Rough figures, taken from calculations and perturbed at random

Crystal	Case	Functional	Remark	Binding energy (positive if they attract) (La_Hf(+1) + Ta_Hf(+1) → La_Hf–Ta_Hf(+2)) [eV]
monoclinic HfO2	first-neighbour pair formed by La substituting for Hf and the Ta-on-Hf substitution	approximate HSE06	the host may rearrange around La_Hf–Ta_Hf(+2); the host may rearrange around La_Hf(+1)	-0.18